Surrogate-model predictions

* LiTaO3 in R3c, Br migration by the interstitial mechanism, rhombohedral, charge +1: ML-DFT (r2SCAN) migration barrier 1.34 eV
* silicon carbide (SiC) in F4̄3m, Crᵢ migration, 3C, 2+ charge state: ML-estimated DFT (r2SCAN) migration barrier 3.34 eV
* gallium(III) oxide (Ga₂O₃) in C2/m, Wᵢ migration, β-phase, 3+ charge state: ML-estimated hybrid DFT (HSE06) migration barrier 1.57 eV
* niobium (Nb) in Im3̄m, Heᵢ migration, bcc: estimated DFT (r2SCAN) migration barrier 0.11 eV
* zinc selenide (ZnSe) in F4̄3m, Sᵢ migration, zinc-blende, neutral charge state: estimated DFT (r2SCAN) migration barrier 0.65 eV
* tantalum nitride (TaN) in P6̄m2, migration of the Pt(N)–Va(N) pair, WC-type: estimated DFT (r2SCAN) migration barrier 4.92 eV
* hafnia (HfO₂) in P2₁/c, Crᵢ migration, monoclinic, neutral charge state: ML-predicted DFT (r2SCAN) migration barrier 2.56 eV
* silicon nitride (Si₃N₄) in P6₃/m, Znᵢ migration, β-phase, neutral charge state: surrogate hybrid DFT (HSE06) migration barrier 0.1 eV
* zinc oxide (ZnO) in P6₃mc, Heᵢ migration, wurtzite, 2+ charge state: ML-hybrid DFT (HSE06) migration barrier 1.12 eV
* hafnium silicate (HfSiO₄) in I4₁/amd, Luᵢ migration, zircon-type, 3+ charge state: estimated DFT (r2SCAN) migration barrier 1.27 eV
* zinc telluride (ZnTe) in F4̄3m, migration of the Sc(Zn)–Va(Zn) pair, zinc-blende, 1- charge state: surrogate DFT (r2SCAN) migration barrier 1.33 eV
* ordered In₀.₅Ga₀.₅As in P4̄m2, Hᵢ migration, ordered zinc-blende, 1- charge state: surrogate hybrid DFT (HSE06) migration barrier 0.75 eV
* boron arsenide (BAs) in F4̄3m, Moᵢ migration, zinc-blende, neutral charge state: estimated hybrid DFT (HSE06) migration barrier 2.67 eV
* magnesium oxide (MgO) in Fm3̄m, migration of the C(O)–Va(O) pair, rock-salt, 2+ charge state: estimated DFT (r2SCAN) migration barrier 2.5 eV
* gallium phosphide (GaP) in F4̄3m, migration of the Ta(Ga)–Va(Ga) pair, zinc-blende, 1- charge state: ML-DFT (r2SCAN) migration barrier 2.25 eV
* yttria (Y₂O₃) in Ia3̄, Hfᵢ migration, bixbyite, neutral charge state: ML-hybrid DFT (HSE06) migration barrier 1.78 eV